Predictions of a model fitted to DFT for real and hypothetical materials (not first-principles results).

With ML-r2SCAN with HSE06's shift, we obtain for amorphous Sb11Ge9Se80 (remark: a learned potential made the glass; this method failed a lab check) an estimated Tauc gap of 1.46 eV. With ML-r2SCAN with HSE06's shift, we obtain for amorphous 25.8Ta2O5·37.7BaO·36.5HfO2 (remark: a learned potential made the glass; this method failed a lab check) an estimated Tauc gap of 5.17 eV. Calculations on amorphous Al51Y28Hf21 oxide with ML-r2SCAN with HSE06's shift (remark: a learned potential made the glass; this method failed a lab check) yield an estimated Tauc gap of 5.80 eV. Calculations on amorphous Cr81Ba19 oxynitride with 21% N with ML-r2SCAN with HSE06's shift (remark: a learned potential made the glass; this method failed a lab check) yield an estimated Tauc gap of 3.45 eV.